Within ML-HSE06+SOC, Ge/AlGaSb (Al content 18.75%) grown on GaAs(001) (remark: this method failed a lab check) is found to have a conduction band offset of Al0.1875Ga0.8125Sb with respect to Ge of 0.05 eV. GaAs0.5P0.375Sb0.125/InAs grown on In0.125Al0.875As(001) was studied in ML-HSE06+SOC (remark: this method failed a lab check), where its conduction band offset of InAs with respect to GaAs0.5P0.375Sb0.125 equals -0.70 eV. Within ML-HSE06+SOC, Cd0.25Mg0.75S0.0625Se0.9375/ZnMgSe (Zn content 18.75%) grown on InP(001) (remark: this method failed a lab check) is found to have a conduction band offset of Zn0.1875Mg0.8125Se with respect to Cd0.25Mg0.75S0.0625Se0.9375 of 0.26 eV. Within ML-HSE06+SOC, Al0.75Ga0.25As0.5625Sb0.4375/Hg0.625Zn0.375S0.1875Se0.625Te0.1875 grown on InP(001) (remark: this method failed a lab check) is found to have a conduction band offset of Hg0.625Zn0.375S0.1875Se0.625Te0.1875 with respect to Al0.75Ga0.25As0.5625Sb0.4375 of -1.33 eV. Within ML-HSE06+SOC, InAlP (In content 62.5%)/GaAs0.8125P0.0625Sb0.125 grown on InP(001) (remark: this method failed a lab check) is found to have a conduction band offset of GaAs0.8125P0.0625Sb0.125 with respect to In0.625Al0.375P of -0.55 eV. Within ML-HSE06+SOC, GaP0.9375Sb0.0625/GaAs0.4375P0.5625 on GaP(001) (remark: this method failed a lab check) is found to have a conduction band offset of GaAs0.4375P0.5625 with respect to GaP0.9375Sb0.0625 of 0.04 eV. Ge0.875Sn0.125/Si0.875Ge0.125 on Ge(110) was studied in ML-HSE06+SOC (remark: this method failed a lab check), where its conduction band offset of Si0.875Ge0.125 with respect to Ge0.875Sn0.125 equals -0.21 eV. Zn0.125Mg0.875S0.25Te0.75/InGaSb (In content 6.25%) grown on InAs0.75Sb0.25(001) was studied in ML-HSE06+SOC (remark: this method failed a lab check), where its conduction band offset of In0.0625Ga0.9375Sb with respect to Zn0.125Mg0.875S0.25Te0.75 equals -0.70 eV. CdS0.75Te0.25/In0.0625Ga0.9375As on GaP(110) was studied in ML-HSE06+SOC (remark: this method failed a lab check), where its conduction band offset of In0.0625Ga0.9375As with respect to CdS0.75Te0.25 equals 0.75 eV. AlAsP (P content 81.25%)/AlAs grown on GaAs(001) was studied in ML-HSE06+SOC (remark: this method failed a lab check), where its conduction band offset of AlAs with respect to AlAs0.1875P0.8125 equals 0.38 eV. Within ML-HSE06+SOC, In0.125Ga0.875As/In0.5Al0.5As0.0625P0.9375 on AlP0.375Sb0.625(110) (remark: this method failed a lab check) is found to have a conduction band offset of In0.5Al0.5As0.0625P0.9375 with respect to In0.125Ga0.875As of 0.65 eV. Within ML-HSE06+SOC, AlGaAs (Al content 68.75%)/In0.6875Ga0.3125As0.5P0.5 grown on GaAs0.5625P0.4375(110) (remark: this method failed a lab check) is found to have a conduction band offset of In0.6875Ga0.3125As0.5P0.5 with respect to Al0.6875Ga0.3125As of -0.34 eV. Within ML-HSE06+SOC, Si0.03125Ge0.96875/Si0.34375Ge0.65625 on Ge(001) (remark: this method failed a lab check) is found to have a conduction band offset of Si0.34375Ge0.65625 with respect to Si0.03125Ge0.96875 of -0.19 eV. InAlN (In content 31.25%)/In0.0625Al0.8125Ga0.125N grown on GaN(10−10) was studied in ML-HSE06+SOC (remark: this method failed a lab check), where its conduction band offset of In0.0625Al0.8125Ga0.125N with respect to In0.3125Al0.6875N equals 0.87 eV. AlSb/CdMgS (Cd content 56.25%) grown on InP(001) was studied in ML-HSE06+SOC (remark: this method failed a lab check), where its conduction band offset of Cd0.5625Mg0.4375S with respect to AlSb equals -0.56 eV. In0.375Al0.625As0.1875Sb0.8125/Al0.875Ga0.125Sb on InAs(110) was studied in ML-HSE06+SOC (remark: this method failed a lab check), where its conduction band offset of Al0.875Ga0.125Sb with respect to In0.375Al0.625As0.1875Sb0.8125 equals 0.07 eV. InAs0.75P0.25/Al0.5Ga0.5As0.5Sb0.5 on InP(001) was studied in ML-HSE06+SOC (remark: this method failed a lab check), where its conduction band offset of Al0.5Ga0.5As0.5Sb0.5 with respect to InAs0.75P0.25 equals 1.03 eV. Within ML-HSE06+SOC, AlGaP (Al content 50%)/AlAsP (P content 6.25%) grown on GaAs(001) (remark: this method failed a lab check) is found to have a conduction band offset of AlAs0.9375P0.0625 with respect to Al0.5Ga0.5P of 0.19 eV. Within ML-HSE06+SOC, HgZnTe (Hg content 62.5%)/InAlSb (In content 81.25%) grown on In0.8125Al0.1875Sb(001) (remark: this method failed a lab check) is found to have a conduction band offset of In0.8125Al0.1875Sb with respect to Hg0.625Zn0.375Te of 0.34 eV. Within ML-HSE06+SOC, CdSe/CdSeTe (Te content 6.25%) grown on InP(110) (remark: this method failed a lab check) is found to have a conduction band offset of CdSe0.9375Te0.0625 with respect to CdSe of 0.04 eV. Within ML-HSE06+SOC, InAsP (P content 37.5%)/GaAsSb (Sb content 87.5%) grown on GaP(001) (remark: this method failed a lab check) is found to have a conduction band offset of GaAs0.125Sb0.875 with respect to InAs0.625P0.375 of 0.41 eV. Within ML-HSE06+SOC, Hg0.0625Cd0.5Mg0.4375S0.125Se0.75Te0.125/Al0.1875Ga0.8125As0.8125Sb0.1875 grown on GaAs(001) (remark: this method failed a lab check) is found to have a conduction band offset of Al0.1875Ga0.8125As0.8125Sb0.1875 with respect to Hg0.0625Cd0.5Mg0.4375S0.125Se0.75Te0.125 of 0.43 eV. Within ML-HSE06+SOC, In0.875Al0.125As/Al0.25Ga0.75P on ZnSe(001) (remark: this method failed a lab check) is found to have a conduction band offset of Al0.25Ga0.75P with respect to In0.875Al0.125As of 0.46 eV. InGaAs (In content 56.25%)/InGaSb (In content 18.75%) grown on InAs(001) was studied in ML-HSE06+SOC (remark: this method failed a lab check), where its conduction band offset of In0.1875Ga0.8125Sb with respect to In0.5625Ga0.4375As equals 0.75 eV.